ML-r2SCAN+rVV10 with HSE06 band edges gives the Bi2Te3(0001) (R-3m)/Rb2Se(110) (Fm-3m) interface a valence band offset of Bi2Te3 with respect to Rb2Se of -0.21 eV. ML-RPBE gives the (10-1) surface plane of monoclinic Y3Sc7Ga5Si6N3 [C2/m, no. 12] an E_ads of OH (RPBE) of -1.51 eV. ML-r²SCAN predicts that monoclinic Hf2Al2VSbPt3 [C2, no. 5] has a static dielectric constant ε_0 of 23.5. ML-r2SCAN+rVV10 gives triclinic Cs4SnGe4H2Pt4 [P-1, no. 2] a shear modulus G of 10.8 GPa.